Crystal & Space group & Theory & Remark & Result \\
\hline
RbTa2TlF12 & R-3m & ML-r2SCAN & - & effective hole mass 5.5 m0 \\
NiGeSb & P2/m, no. 10 & ML-r2SCAN & - & elastic shear modulus 50 GPa \\
EuBrCl & Pnma & ML-r2SCAN+rVV10 & - & effective hole mass 47 m0 \\
amorphous SiO2/HfO2 with an oxide layer of 75% Ac and 25% W & - & ML-r2SCAN & a learned potential made the glass; this method failed a lab check; the HfO2 is largely crystalline & ΔVt -0.513 V \\